| Formula | Method | Remark | Estimated optical band gap (Tauc) [eV] |
|---|---|---|---|
| a-Te0.91Sb0.06As0.03 | ML-r²SCAN with HSE06's shift | a learned potential made the glass; this method failed a lab check | 0.5 |
| amorphous Ge75Si25 oxide | ML-r²SCAN with HSE06's shift | a learned potential made the glass; this method failed a lab check | 5.2 |
| a-Si0.72P0.23Y0.05Ox | ML-r²SCAN with HSE06's shift | a learned potential made the glass; this method failed a lab check | 7.2 |
| a-Te0.69Bi0.25Si0.04Hf0.02Ox | ML-r²SCAN with HSE06's shift | a learned potential made the glass; this method failed a lab check | 3.6 |
| a-Zr0.57Ti0.38La0.05Ox | ML-r²SCAN with HSE06's shift | a learned potential made the glass; this method failed a lab check | 4.3 |
| a-Si0.54La0.37Mg0.09Ox | ML-r²SCAN with HSE06's shift | a learned potential made the glass; this method failed a lab check | 6.4 |
| amorphous aluminum hafnium zirconium yttrium oxynitride (Al0.43Hf0.33Zr0.18Y0.06O0.933N0.548) | ML-r²SCAN with HSE06's shift | a learned potential made the glass; this method failed a lab check | 3.7 |
| a-Te0.59Si0.36Sb0.05 | ML-r²SCAN with HSE06's shift | a learned potential made the glass; this method failed a lab check | 1.2 |
| a-Si0.81Al0.13P0.06Ox | ML-r²SCAN with HSE06's shift | a learned potential made the glass; this method failed a lab check | 7.4 |
| amorphous Si69Y19Al12 oxynitride with 17% N | ML-r²SCAN with HSE06's shift | a learned potential made the glass; this method failed a lab check | 5.5 |
| a-Sn0.53Si0.34Ga0.13Ox | ML-r²SCAN with HSE06's shift | a learned potential made the glass; this method failed a lab check | 3.2 |
| a-Sr0.72P0.17Y0.06Ba0.05Ox | ML-r²SCAN with HSE06's shift | a learned potential made the glass; this method failed a lab check | 4.5 |
| amorphous Si45Al21Ca18Mg16 oxynitride with 18% N | ML-r²SCAN with HSE06's shift | a learned potential made the glass; this method failed a lab check | 5.4 |
| amorphous Sb19As6Se75 | ML-r²SCAN with HSE06's shift | a learned potential made the glass; this method failed a lab check | 1.3 |
| a-S0.41Ge0.23Sb0.2Se0.16 | ML-r²SCAN with HSE06's shift | a learned potential made the glass; this method failed a lab check | 1.4 |
| a-Sn0.54Ge0.32Al0.08Zn0.06Ox | ML-r²SCAN with HSE06's shift | a learned potential made the glass; this method failed a lab check | 2.7 |
| amorphous Si45Zr29Al26 oxide | ML-r²SCAN with HSE06's shift | a learned potential made the glass; this method failed a lab check | 5.7 |
| a-Se0.54Ge0.39In0.07 | ML-r²SCAN with HSE06's shift | a learned potential made the glass; this method failed a lab check | 1.0 |
| amorphous Zr48Hf30Al22 oxide | ML-r²SCAN with HSE06's shift | a learned potential made the glass; this method failed a lab check | 5.3 |
| a-La0.31Ti0.28Hf0.25B0.16Ox | ML-r²SCAN with HSE06's shift | a learned potential made the glass; this method failed a lab check | 4.5 |
| amorphous Ge48Sb14Te31Se7 | ML-r²SCAN with HSE06's shift | a learned potential made the glass; this method failed a lab check | 0.4 |
| amorphous Nb61Ti19Pb16Zr4 oxide | ML-r²SCAN with HSE06's shift | a learned potential made the glass; this method failed a lab check | 4.0 |
| a-La0.64B0.32Li0.04Ox | ML-r²SCAN with HSE06's shift | a learned potential made the glass; this method failed a lab check | 5.5 |
| amorphous Sb17Si10Te55Se18 | ML-r²SCAN with HSE06's shift | a learned potential made the glass; this method failed a lab check | 0.8 |